Predictions of a model fitted to DFT for real and hypothetical materials (not first-principles results).

With ML-HSE06 with spin–orbit coupling, we obtain for the InxGa1−xSb (x = 0.3125)–InxGa1−xSb (x = 0.0625) heterointerface on GaSb(001) (remark: this method failed a lab check) a barrier height for holes going from the first layer to the second layer of 0.09 eV.

Calculations on the InAs1−xPx (x = 0.875)–In0.0625Al0.5Ga0.4375As0.375Sb0.625 heterointerface on InP(001) with ML-HSE06 with spin–orbit coupling (remark: this method failed a lab check) yield a barrier height for holes going from the first layer to the second layer of -0.71 eV.

With ML-HSE06 with spin–orbit coupling, we obtain for the Ge–Si1−xGex (x = 0.5) heterointerface on Si0.25Ge0.75(110) (remark: this method failed a lab check) a barrier height for holes going from the first layer to the second layer of 0.44 eV.

With ML-HSE06 with spin–orbit coupling, we obtain for the InxGa1−xP (x = 0.75)–Si0.0625Ge0.84375Sn0.09375 heterointerface on GaAs(001) (remark: this method failed a lab check) a barrier height for holes going from the first layer to the second layer of -1.05 eV.

Calculations on the InxGa1−xP (x = 0.4375)–InxGa1−xAs (x = 0.5) heterointerface on GaAs(001) with ML-HSE06 with spin–orbit coupling (remark: this method failed a lab check) yield a barrier height for holes going from the first layer to the second layer of -0.64 eV.

Calculations on the InxAl1−xSb (x = 0.25)–AlSb heterointerface on InAs0.8125P0.1875(001) with ML-HSE06 with spin–orbit coupling (remark: this method failed a lab check) yield a barrier height for holes going from the first layer to the second layer of 0.19 eV.

With ML-HSE06 with spin–orbit coupling, we obtain for the AlxGa1−xAs (x = 0.9375)–ZnSe1−xTex (x = 0.3125) heterointerface on InP(001) (remark: this method failed a lab check) a barrier height for holes going from the first layer to the second layer of 0.12 eV.

With ML-HSE06 with spin–orbit coupling, we obtain for the In0.1875Al0.375Ga0.4375As–In0.3125Al0.6875As0.875Sb0.125 heterointerface on InP(001) (remark: this method failed a lab check) a barrier height for holes going from the first layer to the second layer of 0.07 eV.

Calculations on ZnS0.375Se0.625/GaAs on In0.82Al0.18As(001) with ML-HSE06 with spin–orbit coupling (remark: this method failed a lab check) yield a barrier height for holes going from the first layer to the second layer of -0.93 eV.

With ML-HSE06 with spin–orbit coupling, we obtain for In0.375Ga0.625As/GaAs0.625Sb0.375 on InP(110) (remark: this method failed a lab check) a barrier height for holes going from the first layer to the second layer of -0.32 eV.

Calculations on AlAs/In0.1875Al0.3125Ga0.5P on GaAs(001) with ML-HSE06 with spin–orbit coupling (remark: this method failed a lab check) yield a barrier height for holes going from the first layer to the second layer of -0.01 eV.

With ML-HSE06 with spin–orbit coupling, we obtain for the Ge1−xSnx (x = 0.125)–Zn0.75Mg0.25S0.25Se0.75 heterointerface on GaAs(001) (remark: this method failed a lab check) a barrier height for holes going from the first layer to the second layer of 2.05 eV.